Estimates, from a fitted model

Columns: ML-estimated room-temperature thermal conductivity [W/(m K)]; ML-estimated bulk modulus K [GPa]; ML-estimated enthalpy of formation [eV/atom]
Sr6Se5O (C2/m) | 3.07, 50, -2.40
Hf2AgPSe2S4 | 1.35, 43, -1.05
Tm2Ni12As7 | 4.11, 160, -0.57
Hf3Ni2.94Fe0.06Sb4 | 2.85, 120, -0.65
Cs2NaBiI6 | 0.273, 13, -1.14
Cu3NbS3.74Se0.26 (P-43m) | 3.37, 45, -0.71
SmAgCdAs2 | 1.48, 65, -0.71
Rb3Na3Ho2F12 (Ia-3d) | 1.37, 36, -3.57
AsNiSc | 5.4, 130, -1.06
Mg2Ni0.95Pd0.05 | 39.8, 68, -0.15
AgTmSe2 | 0.91, 57, -1.34
Ge2Tc | 9.0, 160, -0.17
Gd2Si3O9 | 2.82, 100, -3.46
NdSi6N9 | 8.6, 190, -1.32
Ca3SSn | 1.39, 48, -1.36
La3FeO6 | 3.03, 120, -3.27